Machine-learning estimates, not calculations

ML-predicted r2SCAN+rVV10 predicts that pyroxene-type BiGaO3(100) with an orthorhombic Rh2O3(100) overlayer has an ideal work of separation (W_sep) of 1.58 J m⁻².
ML-predicted r2SCAN+rVV10 predicts that cubic PbTe(100) with a cubic NdSe(100) overlayer (remark: this method failed a lab check: work of separation) has an ideal work of separation (W_sep) of 0.74 J m⁻².
ML-predicted r2SCAN+rVV10 gives rhombohedral NaLuS2(10-14) with an orthorhombic Cr3C2(001) overlayer (remark: this method failed a lab check: work of separation) an ideal work of separation (W_sep) of 1.6 J m⁻².
ML-predicted r2SCAN+rVV10 predicts that fcc Rh(111) with a monoclinic Nb2Se(001) overlayer has an ideal work of separation (W_sep) of 2.6 J m⁻².
ML-predicted r2SCAN+rVV10 predicts that Pnma LaGaO3(001) on Pnma SrTa2O6(100) has an ideal work of separation (W_sep) of 2.56 J m⁻².
ML-predicted r2SCAN+rVV10 predicts that fcc Co(111) with a tetragonal Ta2Ni(101) overlayer has an ideal work of separation (W_sep) of 4.56 J m⁻².
ML-predicted r2SCAN+rVV10 predicts that Pm-3m BaMoO3(111) on Pm-3m TiRe(111) has an ideal work of separation (W_sep) of 3.39 J m⁻².
ML-predicted r2SCAN+rVV10 predicts that tetragonal ZrS(001) with a bcc W(100) overlayer has an ideal work of separation (W_sep) of 2.66 J m⁻².
ML-predicted r2SCAN+rVV10 gives cubic TmMg(100) with a fcc Al(100) overlayer an ideal work of separation (W_sep) of 2.48 J m⁻².
ML-predicted r2SCAN+rVV10 gives cubic BaSe(100) with a L12 Ni3Si(110) overlayer (remark: this method failed a lab check: work of separation) an ideal work of separation (W_sep) of 1.49 J m⁻².
ML-predicted r2SCAN+rVV10 gives orthorhombic ZrSi(001) with a hexagonal WC(11-20) overlayer an ideal work of separation (W_sep) of 4.46 J m⁻².
ML-predicted r2SCAN+rVV10 gives Pm-3m Po(100) on P-31c Ti6O(0001) an ideal work of separation (W_sep) of 2.75 J m⁻².